Estimates for ideal, clean interfaces

estimated r2SCAN+rVV10 predicts that a film of F-43m gallium arsenide (100) on Pnma strontium hafnate (010) has a separation work of 1.4 J m⁻².
estimated r2SCAN+rVV10 predicts that a film of Fm-3m nickel disilicide (111) on R-3m NaScO2 (0001) (remark: this method failed a lab check: work of separation) has a separation work of 0.56 J m⁻².
estimated r2SCAN+rVV10 gives a film of Fm-3m niobium carbide (100) on C2/m titanium monoxide (20-1) a separation work of 2.38 J m⁻².
estimated r2SCAN+rVV10 gives a film of Fm-3m palladium (111) on P4/mbm rubidium tetrafluoroaluminate (001) (remark: this method failed a lab check: work of separation) a separation work of 0.18 J m⁻².
estimated r2SCAN+rVV10 gives a film of Pm-3m YPd3 (111) on Fm-3m yttrium dihydride (111) a separation work of 2.12 J m⁻².
estimated r2SCAN+rVV10 predicts that a film of Fm-3m lead (110) on R-3m RbLuO2 (0001) (remark: this method failed a lab check: work of separation) has a separation work of 0.35 J m⁻².
estimated r2SCAN+rVV10 predicts that a film of I-42d zinc tin arsenide (110) on Fm-3m barium telluride (100) has a separation work of 0.42 J m⁻².
estimated r2SCAN+rVV10 predicts that a film of Pm-3m MgAu (110) on P-31m calcium metaantimonate (11-20) (remark: this method failed a lab check: work of separation) has a separation work of 2.17 J m⁻².
estimated r2SCAN+rVV10 gives a film of Pnnm platinum digermanide (110) on P63/mmc hafnium (0001) a separation work of 3.42 J m⁻².
estimated r2SCAN+rVV10 predicts that a film of Im-3m potassium (111) on Fm-3m indium monotelluride (111) has a separation work of 1.22 J m⁻².
estimated r2SCAN+rVV10 gives I4mm BaSrTi2O6(110) [perovskite (100)] on I-42m Cu2ZnGeSe4(001) a separation work of 0.92 J m⁻².
estimated r2SCAN+rVV10 gives a film of R-3m PdCoO2 (01-12) on P42/mnm iridium oxide (100) a separation work of 2.08 J m⁻².